Surrogate-model predictions for possibly hypothetical materials (not simulated directly)

Al2Co2Ag (R-3m), (0001) surface by ML-DFT (r2SCAN) -> surface energy 1.10 J/m²